AlHg2AgTe4 (I-4), point defect La_Hg, growth conditions most conducive to defect formation by ML-r2SCAN+rVV10 with HSE06 band edges (remark: further charges may be stable) => formation energy with Fermi level in mid gap 1.43 eV
RbSn2Br5 (I4/mcm), Br vacancy, in the growth that favours it most by ML-r2SCAN+rVV10 with HSE06 band edges (remark: further charges may be stable) => formation energy with Fermi level in mid gap 0.43 eV
BaLa2CoO5 (P4/mbm), Co vacancy, in the growth that favours it most by ML-r2SCAN with HSE06 band edges (remark: further charges may be stable) => formation energy with Fermi level in mid gap 0.21 eV
SiC (F-43m), interstitial Br by an ML model of the study of a defect (r2SCAN, against HSE06's band edges) (remark: further charges may be stable) => defect's formation energy in mid-gap, under the growth that favours it 8.67 eV